Output of a DFT surrogate for real and hypothetical materials

ML-r2SCAN meta-GGA run on LaScIn4Cu12Pt10 (R3) finished: bulk modulus K = 159 GPa